Estimates, from a fitted model

Each compound, then its ML-estimated Debye temperature θ_D [kelvin]
Fe0.0025Ni0.0475ZrTe3 is 185
Mn2.76Zr0.063Er0.147Au1.03 is 294
LuO2 is 401
Cu4LuP2 is 309
O12Rb2SrV4 is 310
Sc0.4Mg0.6 is 389
GaIn2As2P is 284
Rh2PrP2 is 358